Estimates, from a fitted model

ML-estimated static relative permittivity:
lead tin selenide (Pb₀.₄₄Sn₀.₅₆Se) (Fm3̄m) is 270
lithium yttrium boride (Li₀.₇Y₀.₃B₅.₉) (Pm3̄m) is 11.7
lead tin sulfide (Pb₀.₃Sn₀.₇S) (Fm3̄m) is 171
dysprosium tantalum selenide (DyTaSe₄) is 20.9
potassium niobium oxide (K₃Nb₅O₁₄) is 35.9
Cd₃Te₂CrO₁₀ is 16.2
Sm3Eu2Ta3Ti3O21 is 32.0
Si₀.₉O₀.₁ is 13.0
potassium strontium hydride (KSrH₃) is 10.2
Nd2SiNi2MoO10 is 14.6
chromium silver fluoride (CrAg₆F₁₂) is 8.8
barium yttrium niobium oxide (Ba₃YNb₃O₁₂) (R3̄) is 40.7
erbium lutetium oxide (ErLuO₃) is 17.6
KNi₂BS₃Cl₂ is 7.4
iron zirconium oxide (FeZrO₃) is 20.2
perovskite TbGaO₃ is 17.6
NaAgCO₃ is 11.2
aluminum indium nitride (Al₀.₈₆In₀.₁₄N) is 9.9
Eu₆Ta₂P₉RuO₁₁ is 18.1
Sr₂SiLa₂O₇ is 18.1
As₄B₃Dy is 15.2
SeF₄ is 7.0
Al0.85In0.15N is 9.9
CeOS is 15.4
As2Pt0.45Se2.55 (P21/c) is 22.2
indium scandium oxide (InScO₃) is 13.9
SnCoO3 (R-3) is 11.2
samarium yttrium oxide (SmYO₃) is 20.9
Ca4PNO is 27.7
cadmium tantalum oxide (CdTa₂O₆) is 35.7
La2Fe2Sn2GeO12 is 18.4